* Li2ZnGeO4 (Pc, no. 7): ML-HSE06 predicted smallest valence-to-conduction band separation at the same k-point 5.2 eV
* CoAlO3 (I-4m2, no. 119): ML-HSE06 predicted smallest valence-to-conduction band separation at the same k-point 3.6 eV
* Ba3S2(VS4) (Cmc21, no. 36): ML-HSE06 predicted smallest valence-to-conduction band separation at the same k-point 1.2 eV
* Ni6Al2O9 (P-31m, no. 162): ML-r2SCAN+U predicted smallest valence-to-conduction band separation at the same k-point 3.8 eV
* C24H24Sb2O6 (P-1, no. 2): ML-HSE06 predicted smallest valence-to-conduction band separation at the same k-point 3.6 eV
* K4CoMo4O15 (P-1, no. 2): ML-HSE06 predicted smallest valence-to-conduction band separation at the same k-point 4.2 eV
* PrBS3 (P21/c, no. 14): ML-r2SCAN (remark: 4f levels left out) predicted smallest valence-to-conduction band separation at the same k-point 2.5 eV
* SrTi4N6 (C2/m, no. 12): ML-r2SCAN predicted smallest valence-to-conduction band separation at the same k-point 1.2 eV
* CsMgGaAs2 (P21/c, no. 14): ML-HSE06 predicted smallest valence-to-conduction band separation at the same k-point 1.6 eV
* C12H8Bi4NiO2 (P21/c, no. 14): ML-HSE06 predicted smallest valence-to-conduction band separation at the same k-point 1.5 eV
* CoH3OsC5BrF6 (C2/c): ML-r2SCAN+rVV10 predicted smallest valence-to-conduction band separation at the same k-point 1.7 eV
* Ni6MoO6Cl6 (R-3, no. 148): ML-r2SCAN predicted smallest valence-to-conduction band separation at the same k-point 1.6 eV
* Ti4H16NiGe11O3 (C2/c, no. 15): ML-r2SCAN+rVV10 predicted smallest valence-to-conduction band separation at the same k-point 0.5 eV
* CdSc2S4 (Cmcm, no. 63): ML-HSE06 predicted smallest valence-to-conduction band separation at the same k-point 2.3 eV
* Ca2NiTeO6 (I4/m): ML-r2SCAN+U predicted smallest valence-to-conduction band separation at the same k-point 3.3 eV
* Cs2CeI6 (R-3): ML-r2SCAN+rVV10 predicted smallest valence-to-conduction band separation at the same k-point 1.1 eV